# Properties predicted by machine learning for materials that may not exist (not calculations)

Q: What does ML-r²SCAN+U+rVV10 shifted to the HSE06 gap give for Na₇ScNi₁₁O₂₇ (No. 1)?
A: The index of refraction at 589 nm is 2.5.

Q: What does ML-r2SCAN meta-GGA give for InGaO₃ (No. 62) (at 300 K)?
A: The 4ph percentage of the scattering rate of heat-carrying modes is 11.

Task: estimate the ML-r2SCAN meta-GGA result for Sr₂RhGa (No. 11).
Answer: cohesive energy 3.4 eV atom⁻¹

Task: estimate the ML-r²SCAN+rVV10 result for Sc₂GeSe₅ (No. 2).
Answer: cohesive energy 4.6 eV atom⁻¹

Q: What does ML-r2SCAN meta-GGA give for SrZn₆Si₂ (No. 123)?
A: The interband imaginary permittivity ε″ at 1.25 eV is 34.

Task: estimate the ML-r2SCAN meta-GGA result for YAg2As2 (I4/mmm).
Answer: density of states at the Fermi level 0.34 per eV per atom

Q: What does ML-r2SCAN meta-GGA give for Nb₂Ir (No. 11)?
A: The speed of sound (longitudinal) is 5.3 km/s.

Q: What does ML-r²SCAN+rVV10 give for Ba₁₅CoSn₆Sb₁₈As₃ (No. 14)?
A: The stiffness coefficient c12 is 23 GPa.

Task: estimate the ML-r2SCAN meta-GGA result for Lu6Co2In (Immm).
Answer: saturation magnetisation μ_0M_s 0.01 T

Task: estimate the ML-r2SCAN meta-GGA result for PdCoSn2 (Pnnm).
Answer: Young's modulus of elasticity 124 GPa

Q: What does ML-HSE06 hybrid DFT give for SrTi(BO₃)₂ (No. 148)?
A: The predicted E_g^dir is 4.7 eV.

Q: What does ML-r2SCAN meta-GGA give for P₅Ir₃ (No. 12)?
A: The figure of merit ρλ along the optimal transport axis is 19 ×10⁻¹⁶ Ω m².

Q: What does ML-r2SCAN meta-GGA give for Hf₄V₂Co₉Si₃ (No. 139)?
A: The DOS at E_F is 0.36 per eV per atom.

Task: estimate the ML-r²SCAN+rVV10 result for K₇NbP₄ (No. 31) (at 300 K).
Answer: lattice thermal conductivity κ_L 0.8 W/m-K

Task: estimate the ML-r2SCAN meta-GGA result for Y₆SmSi₂S₁₄ (No. 1) (remark: 4f levels left out).
Answer: predicted change in band gap per unit volumetric strain 1.7 eV

Q: What does ML-r²SCAN+rVV10 give for C₁₄H₈CoN₄O₂ (No. 15)?
A: The calculated density is 1.8 g cm⁻³.